Surrogate-model predictions

cubic Nb₃Ge(111) deposited on trigonal Ag₂BaS₂(0001)
functional: surrogate r2SCAN+rVV10
remark: this method failed a lab check: work of separation
work of separation: 2.6 J/m²

cubic YZn(110) deposited on orthorhombic SrCaSn(100)
functional: surrogate r2SCAN+rVV10
remark: this method failed a lab check: work of separation
work of separation: 1.3 J/m²

hexagonal FeSn(0001) deposited on cubic PtSn₂(110)
functional: surrogate r2SCAN+rVV10
work of separation: 2.1 J/m²

cubic Cr(110) deposited on monoclinic InTaO₄(110)
functional: surrogate r2SCAN+rVV10
remark: this method failed a lab check: work of separation
work of separation: 2.4 J/m²